{"compound": "In0.5Ga0.5As0.3125P0.6875/GaAs0.0625P0.4375Sb0.5 on GaAs(001)", "method": "ML-HSE06 with spin–orbit coupling", "remark": "this method failed a lab check", "valence band offset (first layer relative to the second layer) [eV]": -0.65}
{"compound": "(010)-oriented La6PY2 surface", "space_group": "C2/m", "method": "ML-r2SCAN+rVV10", "specific surface energy [J m⁻²]": 0.94}
{"compound": "AgClO4Tl4", "space_group": "P4/n", "method": "ML-r2SCAN+rVV10", "effective mass of electrons [mₑ]": 0.66}
{"compound": "2L-HgAsSe3", "method": "ML-r2SCAN+rVV10", "remark": "this method failed a lab check", "work of separation W_sep [J m⁻²]": 0.293}
{"compound": "amorphous Ga7Ge11Te82", "method": "ML-r2SCAN+rVV10", "remark": "a learned potential made the glass", "Young's modulus [GPa]": 20.3}
{"compound": "F32Ge6SnTcTi4", "space_group": "Cm", "method": "ML-r2SCAN+rVV10", "effective mass of electrons [mₑ]": 35}
{"compound": "CuHLa2O2Te2", "space_group": "P-4m2", "system": "substitutional Rh impurity at the La site (RhLa)", "method": "an ML model of the study of a defect (r2SCAN, against HSE06's band edges)", "remark": "further charges may be stable", "formation energy of the defect with the Fermi level at mid-gap, under growth conditions that favour it [eV]": 2.43}
{"compound": "Cu2MgO4Si", "space_group": "Pmn21", "system": "Cu_i migration, ion charge: 1, path: the easiest", "method": "ML-r2SCAN on a learned potential's paths", "barrier height for migration [eV]": 0.05}